This document contains no calculations or measurements, only machine-learned estimates of what each named method would give. Some random noise has been added.

Estimated r2SCAN | a single Cu interstitial at the boundary between Si(001) and a film of NbC (remark: an idealized interface) | interfacial segregation energy | -1.87 eV
If you need the cumulative binding energy for a monovacancy with one C and one Se substituted in its first shell in germanium (remark: all defects neutral), estimated HSE06 gives about 2.6 eV.
We report the estimated HSE06 interstitial trapping energy (energy before capture minus energy after, neutral charge states throughout) for the Cl_i defect held at a vacancy with four In on neighbouring lattice sites in silicon as 3.8 eV.
Estimated r2SCAN+rVV10 predicts the relaxed separation work for ZnO(10-10) (wurtzite structure) coated with Pd(001), with 6.0e14 atoms/cm² of N at the boundary (remark: this method failed a lab check: a work of adhesion's change between two substrates) to be about 1.2 J/m2.
With exchange and correlation described by estimated HSE06, the defect-pair binding energy (all species neutral, positive for attraction) for Te occupying one As site and an interstitial Mo atom on neighbouring sites in GaAs (F-43m) is about 0.0 eV.
Note that the estimated r2SCAN relaxed separation work (lower of the values for leaving the impurity on the film or on the substrate) for the Ag(001)-on-rutile-type MgF2(110) interface carrying 1.2e15 atoms/cm² of H (remark: not checked against measurements) is 0.21 J/m2.
The dopant segregation energy (positive if the dopant prefers the semiconductor interior to every interface site) obtained with estimated r2SCAN for a single Ni interstitial located at the Si(001)/RuO2 boundary (remark: an idealized interface) is -0.7 eV.
